# A fitted model's guesses for real and hypothetical materials (not simulated directly)

compound & symmetry & case & theory & remark & result \\
\hline
monolayer SnSe2 on RuO2(110) & - & - & ML-r2SCAN+rVV10 & - & unrelaxed work of separation 0.38 J/m² \\
Sn$_{0.4}$Ge$_{0.28}$Zn$_{0.27}$In$_{0.05}$O$_{1.705}$ glass & - & - & ML-DFT-r2SCAN & a learned potential made the glass & static dielectric constant 12.8 \\
CsS$_2$Sb & P2$_1$/c & - & ML-r2SCAN+rVV10 & without LO-TO splitting & highest zone-center phonon 356 cm⁻¹ \\
tetragonal InGaSb$_2$ (100) [zincblende (110)] on a fcc Cu (110) substrate & - & - & ML-r2SCAN+rVV10 & this method failed a lab check & work of separation 1.83 J/m² \\
tetragonal CuBSe$_2$ (103) on a triclinic In$_4$Sn$_3$O$_{12}$ (100) substrate & - & - & ML-r2SCAN+rVV10 & this method failed a lab check & work of separation 1.11 J/m² \\
Ag (111) coating on SnO$_2$ (110) & - & - & ML-r2SCAN+rVV10 with HSE06 band edges & - & electron barrier -0.28 eV \\
TiAl2 on Si(110), with segregated Ir & - & - & ML-r2SCAN with HSE06 band edges & this method failed a lab check & electron barrier 0.49 eV \\
SrZr$_{0.25}$Hf$_{0.75}$O$_3$–BiScO$_3$ heterointerface on a (001) KTaO$_3$ substrate & - & - & an ML model of a dielectric-dependent hybrid+SOC & this method failed a lab check & electron barrier from the first layer into the second -1.34 eV \\
trigonal Ag$_2$F (10$\bar{1}$0) on a hexagonal MgB$_2$ (10$\bar{1}$1) substrate & - & - & ML-r2SCAN+rVV10 & this method failed a lab check & work of separation 2.65 J/m² \\
P4/nmm LaOCl(001) on C2/m Al2O3(100) & - & - & ML-r2SCAN+rVV10 & this method failed a lab check & work of separation 0.30 J/m² \\
C$_3$Hf$_4$(110) slab & C2/c & - & ML-DFT-r2SCAN & - & work function 3.44 eV \\
Sb5Ru2O12 & C2/m & neutral O vacancy, O-rich & ML-DFT-r2SCAN & - & formation energy 2.64 eV \\